1. amorphous La2O3-TiO2-SiO2 (32.5 mol% SiO2 and 25 mol% La2O3, balance TiO2): ML-r2SCAN+rVV10 (remark: a learned potential made the glass) mass per unit volume 4.67 g/cm^3
2. Ag(111) on a La-terminated La2SiO5(010) substrate: ML-r2SCAN+rVV10 with HSE06 band edges electron Schottky barrier 2.65 eV
3. Ge1 K14 Pb14 Sn7 Te36 [P21/m], temperature: 300: ML-r²SCAN Tr(κL)/3 of the isotopically pure material at 300 K (BTE, r2SCAN functional) 0.287 W/(m K)
4. Ir(111) on Mo-ended Mo3Si(001) (A15 structure): ML-r2SCAN+rVV10 (remark: this method failed a lab check) interfacial cleavage energy 4.71 J/m^2
5. amorphous Nb41Ga40Ti19 oxide: ML-r2SCAN+rVV10 (remark: a learned potential made the glass) per-atom formation energy -2.63 eV atom⁻¹
6. Ti2Cu7 [Fmmm], (113) surface: ML-r²SCAN specific surface energy 1.84 J/m^2
7. Pb(111) on a BaF2(111) substrate: ML-r2SCAN+rVV10 with HSE06 band edges electron Schottky barrier 3.37 eV
8. Ga2 Lu1 O14 Sb2 Sc1 Y2 [C2/m], (10-3) surface plane: ML-r²SCAN specific surface energy 1.39 J/m^2
9. elemental bismuth [R-3m], Zr at infinite dilution: ML-r2SCAN+rVV10 solution enthalpy referenced to the pure solute element 0.82 eV
10. amorphous Si78La15P4Ca3 oxide: ML-r2SCAN with HSE06's shift (remark: a learned potential made the glass; this method failed a lab check) estimated band gap energy by the Tauc method 6.65 eV
11. ScOBr [Pnma]: ML-r2SCAN+U and HSE06 high-frequency dielectric constant ε∞ 3.72
12. Fm-3m Al(110) on Cmc21 SrBi2Ta2O9(100): ML-r2SCAN+rVV10 with HSE06 band edges (remark: this method failed a lab check) electron Schottky barrier 0.50 eV
13. AlSb/InP1−xSbx (x = 0.125) heterojunction, (001) orientation, at the in-plane lattice constant of InP: ML-HSE06 + SOC (remark: this method failed a lab check) ΔEv (AlSb relative to InP0.875Sb0.125) 0.55 eV
14. W-Co-Cr compound W3CoCr [Amm2]: ML-r²SCAN G 136 GPa
15. C8H18Cl2N2O2Zn [P-1]: ML-r2SCAN+rVV10 ΔEf -0.40 eV atom⁻¹
16. MgFeO2 (magnesium iron oxide) [R-3m], (01-15) surface plane: ML-RPBE RPBE adsorption energy of O 0.37 eV
17. Y2CrN3 (yttrium chromium nitride) [Pmn21]: ML-r²SCAN estimated bandgap 0.00 eV
18. C4H7NO5 [P212121]: ML-r2SCAN+rVV10 (remark: without LO-TO splitting) highest-frequency Γ mode without LO–TO splitting 3545 cm^-1
19. amorphous SiO2-Al2O3-B2O3-MgO (13.3 mol% MgO, 10.9 mol% Al2O3 and 10.3 mol% B2O3, balance SiO2): ML-r2SCAN with HSE06's shift (remark: a learned potential made the glass; this method failed a lab check) estimated band gap energy by the Tauc method 6.88 eV
20. Hf2In6SnO15 (hafnium indium tin oxide) [P-1]: ML-r2SCAN+U (remark: without LO-TO splitting) highest-frequency Γ mode without LO–TO splitting 742 cm^-1
21. P21/c Mg3P2O8(011) on R3m InGaZnO4(11-20): ML-r2SCAN+rVV10 with HSE06 band edges ΔEv (Mg3P2O8 relative to InGaZnO4) -1.06 eV
22. amorphous W78Al13In9 oxide: ML-r²SCAN (remark: a learned potential made the glass) static relative permittivity εr 9.4
23. InAs1−xPx (x = 0.125)/In0.6875Ga0.3125As0.6875P0.3125 heterojunction, (001) orientation, at the in-plane lattice constant of GaSb: ML-HSE06 + SOC (remark: this method failed a lab check) ΔEv (InAs0.875P0.125 relative to In0.6875Ga0.3125As0.6875P0.3125) -0.09 eV
24. Ag-Au-Sn compound Ag6AuSn2 [C2/c], interchange of one Ag atom and one Sn atom, charge: 0: ML-r²SCAN swap energy ΔE_swap for two nearby atoms 0.02 eV
25. BaRuInP (barium ruthenium indium phosphide) [P4/nmm]: ML-r²SCAN orientation-averaged linear expansion coefficient α(300 K) 14.1 ppm/K
26. Zr4NbN2 (zirconium niobium nitride) [I4/mmm]: ML-r²SCAN resistivity ρ at 300 K 46.1 micro-ohm cm
27. amorphous Sb52Te31In10Ge7: ML-r2SCAN+rVV10 (remark: a learned potential made the glass) tensile modulus 29.1 GPa
28. Rb2Zn3S4 (rubidium zinc sulfide) [Fddd]: ML-r²SCAN (remark: without LO-TO splitting) highest-frequency Γ mode without LO–TO splitting 355 cm^-1
29. Al2 P1 Sb1 [I-42d], (110) surface plane, from the bulk band edges: ML-HSE valence band maximum below the vacuum level 5.60 eV
30. BiTaMo2O10 (bismuth tantalum molybdenum oxide) [Amm2]: ML-r²SCAN hole effective mass 2.20 m₀
31. Mg(0001) on YAlO3(100) (orthorhombic perovskite structure): ML-r2SCAN+rVV10 (remark: this method failed a lab check) interfacial cleavage energy 1.02 J/m^2
32. Co1 Na2 O10 Rb1 V3 [Ima2]: ML-r2SCAN+U electron band mass 7.7 m₀